ML-DFT-r2SCAN gives Ti4AgY [C2/m] an elastic constant C11 of 145 GPa.
ML-DFT-r2SCAN gives Yb5Cu3Si3Ge2N2 [P-4m2] an elastic constant C11 of 174 GPa.
ML-DFT-r2SCAN gives Ba6PdAu [R-3] an elastic constant C11 of 24 GPa.
ML-DFT-r2SCAN predicts that Ca20Si12C [P2/m] has an elastic constant C11 of 90 GPa.